Q: What does ML-r2SCAN+rVV10 give for Li2LaCeSe4 (R3)?
A: The estimated bandgap is 0.89 eV.

Task: estimate the ML-r2SCAN+rVV10 with HSE06 band edges result for a RbErS₂ (101̄4)/CaO₂ (001) heterostructure (remark: 4f levels left out).
Answer: valence band lineup (film measured from the substrate) 1.46 eV